Machine-learning estimates, not calculations

Cmcm NaAlF4(010) on Ia-3 Lu2O3(110) by ML-predicted r2SCAN+rVV10 -> work of separation 1.28 J/m²
Fm-3m TiC(100) deposited on I-42m V3S(100) by ML-predicted r2SCAN+rVV10 -> work of separation 2.98 J/m²
Y(0001)/zinc blende-type BN(110) interface by ML-predicted r2SCAN+rVV10 (remark: this method failed its lab check) -> work of separation 2.1 J/m²
R-3 ZnPtF6(01-12) on Fm-3m HfO2(110) by ML-predicted r2SCAN+rVV10 -> work of separation 0.9 J/m²